{"formula": "(30-1) ordered AuGaTe0.5Se1.5 surface", "sg": "C2", "xc": "ML-r²SCAN+rVV10", "surface energy σ [J/m^2]": 0.41}
{"formula": "Ag2CdSiO4", "sg": "I-42m", "case": "(101) surface", "xc": "ML-r²SCAN", "surface energy σ [J/m^2]": 0.67}
{"formula": "(010) MnNiZn2 surface", "sg": "Immm", "xc": "ML-r²SCAN", "surface energy σ [J/m^2]": 1.58}
{"formula": "GdAmB3O7", "sg": "P21/c", "case": "(10-2) surface", "xc": "ML-r²SCAN", "surface energy σ [J/m^2]": 0.84}
{"formula": "(110) CuGa4Ge8Li3O24 surface", "sg": "C2", "xc": "ML-r²SCAN", "surface energy σ [J/m^2]": 0.86}
{"formula": "(121) AlCs8O4 surface", "sg": "Ibam", "xc": "ML-r²SCAN", "surface energy σ [J/m^2]": 0.07}
{"formula": "(10-1) ErI20Mg4Y3 surface", "sg": "C2/m", "xc": "ML-r²SCAN", "surface energy σ [J/m^2]": 0.10}
{"formula": "FeP2S6", "sg": "P-1", "case": "(010) surface", "xc": "ML-r²SCAN", "surface energy σ [J/m^2]": 0.08}
{"formula": "(20-21) AgAsCa surface", "sg": "P-62m", "xc": "ML-r²SCAN", "surface energy σ [J/m^2]": 0.87}
{"formula": "Y4C3", "sg": "Cmmm", "case": "(111) surface", "xc": "ML-r²SCAN", "surface energy σ [J/m^2]": 1.12}
{"formula": "(20-1) S16SrZn15 surface", "sg": "P2_1", "xc": "ML-r²SCAN+rVV10", "surface energy σ [J/m^2]": 0.61}
{"formula": "(10-10) Ge2MgNi3 surface", "sg": "P6/mmm", "xc": "ML-r²SCAN", "surface energy σ [J/m^2]": 1.29}
{"formula": "Rb3Tb(AsO4)2", "sg": "P21/m", "case": "(10-1) surface", "xc": "ML-r²SCAN", "surface energy σ [J/m^2]": 0.45}
{"formula": "(110) AgAl2As4Na4Rb surface", "sg": "Ibam", "xc": "ML-r²SCAN+rVV10", "surface energy σ [J/m^2]": 0.55}
{"formula": "Y4Hf4Fe2CuRh", "sg": "P4/mmm", "case": "(104) surface", "xc": "ML-r²SCAN", "surface energy σ [J/m^2]": 1.45}
{"formula": "(11-20) As2Co5 surface", "sg": "P6_3cm", "xc": "ML-PBEsol", "surface energy σ [J/m^2]": 1.67}
{"formula": "(102) CaIn15Mg4 surface", "sg": "P4/mmm", "xc": "ML-r²SCAN", "surface energy σ [J/m^2]": 0.46}
{"formula": "(001) Ba3Hf2O7 surface", "sg": "I4/mmm", "xc": "ML-r²SCAN", "surface energy σ [J/m^2]": 0.59}
{"formula": "(111) In6LaZr surface", "sg": "P4/mmm", "xc": "ML-PBEsol", "surface energy σ [J/m^2]": 0.87}
{"formula": "Lu5Ga3O12", "sg": "P63/mmc", "case": "(20-21) surface", "xc": "ML-r²SCAN", "surface energy σ [J/m^2]": 1.44}
{"formula": "(100) Ir2Si3 surface", "sg": "P2_1/c", "xc": "ML-r²SCAN", "surface energy σ [J/m^2]": 1.61}
{"formula": "(100) Hf3O10Rb6S8 surface", "sg": "P2_1", "xc": "ML-r²SCAN+rVV10", "surface energy σ [J/m^2]": 0.29}
{"formula": "(11-2) Al2LaV surface", "sg": "C2/m", "xc": "ML-r²SCAN", "surface energy σ [J/m^2]": 1.20}
{"formula": "(101) C6CaCrY surface", "sg": "Imm2", "xc": "ML-r²SCAN", "surface energy σ [J/m^2]": 1.13}